# Approximate values from a learned model for materials that may not exist

Compound  Space group  Method  Predicted E_g^dir [eV]
cubic Sr3YSb3  No. 198  ML-HSE06 hybrid DFT  1.32
rhombohedral Fr2Li4SO2  No. 166  ML-HSE06 hybrid DFT  3.40
C4H3BF2TlNO4  Pnma  ML-HSE06 hybrid DFT  4.87
SrCa(SO4)2  P-3m1  ML-r2SCAN meta-GGA  5.95